ML-r2SCAN meta-GGA predicts that a neutral oxygen vacancy defect (VO) in trigonal BaGeTeO6 (P312) (μ_O at the O-rich limit) has a change of net moment of 0.00 μB.

ML-r2SCAN+rVV10 predicts that a neutral Te vacancy in In4GeAs2Te (I-42m) (Te-rich) has a change of net moment of -0.01 μB.

ML-r2SCAN+U gives a neutral fluorine vacancy defect (Va_{F}) in rhombohedral CuVF6 (R-3) (μ_F at the F-rich limit) a change of net moment of 1.39 μB.

ML-r2SCAN+rVV10 gives a neutral In vacancy in SrInAlSe4 (P4/nbm) (In-rich) a change of net moment of 1.03 μB.

ML-r2SCAN meta-GGA predicts that a neutral Mn vacancy in Mn2Pd7Ni3 (Fmmm) (Mn-rich) has a change of net moment of 3.41 μB.

ML-r2SCAN+rVV10 predicts that a neutral sulfur vacancy defect (VS) in hexagonal WS2 (P6_3/mmc) (μ_S at the S-rich limit) has a change of net moment of 0.00 μB.

ML-r2SCAN meta-GGA predicts that a neutral vanadium vacancy defect (Va_{V}) in rhombohedral VTh2C (R-3m) (μ_V at the V-rich limit) has a change of net moment of 2.27 μB.

ML-r2SCAN meta-GGA predicts that a neutral Sc vacancy in Ca2ScPd2 (Immm) (Sc-rich) has a change of net moment of -0.01 μB.

ML-r2SCAN meta-GGA gives a neutral iridium vacancy defect (VIr) in hexagonal Ir3U (P6_3/mmc) (μ_Ir at the Ir-rich limit) a change of net moment of 0.16 μB.

ML-r2SCAN meta-GGA gives a neutral oxygen vacancy defect (VO) in orthorhombic Bi2O3 (Pccn) (μ_O at the O-rich limit) a change of net moment of 0.00 μB.

ML-r2SCAN meta-GGA gives a neutral beryllium vacancy defect (VBe) in monoclinic PdBe8S8 (P2) (μ_Be at the Be-rich limit) a change of net moment of 0.02 μB.

ML-r2SCAN+U gives a neutral Y vacancy in YNiO2 (P4/mmm) (Y-rich) a change of net moment of 0.09 μB.

ML-r2SCAN meta-GGA predicts that a neutral tin vacancy defect (VSn) in orthorhombic SnIn3 (Pmmn) (μ_Sn at the Sn-rich limit) has a change of net moment of 0.01 μB.

ML-r2SCAN meta-GGA gives a neutral tin vacancy defect (VSn) in tetragonal SnMgAg2S4 (I-4) (μ_Sn at the Sn-rich limit) a change of net moment of 0.00 μB.

ML-r2SCAN meta-GGA predicts that a neutral nitrogen vacancy defect (VN) in cubic PdFe7N2 (Fm-3m) (μ_N at the N-rich limit) has a change of net moment of 1.49 μB.

ML-r2SCAN meta-GGA gives a neutral boron vacancy defect (VB) in monoclinic Ni4B3 (C2/c) (μ_B at the B-rich limit) a change of net moment of -0.01 μB.

ML-r2SCAN meta-GGA gives a neutral vanadium vacancy defect (Va_{V}) in orthorhombic Au5Cu4ZnV11Sr (Pnma) (μ_V at the V-rich limit) a change of net moment of 2.03 μB.

ML-r2SCAN meta-GGA gives a neutral phosphorus vacancy defect (VP) in orthorhombic Pd2AgPS4 (Pmn2_1) (μ_P at the P-rich limit) a change of net moment of 0.81 μB.

ML-r2SCAN+rVV10 predicts that a neutral cadmium vacancy defect (VCd) in rhombohedral Ar3MgCdSe8 (R3m) (μ_Cd at the Cd-rich limit) has a change of net moment of 0.00 μB.

ML-r2SCAN meta-GGA gives a neutral C vacancy in Al3Mo6Pd4C5 (P4/mmm) (C-rich) a change of net moment of 0.00 μB.

ML-r2SCAN meta-GGA predicts that a neutral barium vacancy defect (VBa) in tetragonal Co2BaGe2 (I4/mmm) (μ_Ba at the Ba-rich limit) has a change of net moment of 0.01 μB.

ML-r2SCAN meta-GGA gives a neutral magnesium vacancy defect (VMg) in cubic Mg6PN3 (Ia-3) (μ_Mg at the Mg-rich limit) a change of net moment of 1.77 μB.

ML-r2SCAN meta-GGA predicts that a neutral rhodium vacancy defect (VRh) in tetragonal Au2Rh3 (I4/mmm) (μ_Rh at the Rh-rich limit) has a change of net moment of -0.03 μB.

ML-r2SCAN meta-GGA gives a neutral rhodium vacancy defect (VRh) in orthorhombic Rh2ThAs (Cmcm) (μ_Rh at the Rh-rich limit) a change of net moment of 0.00 μB.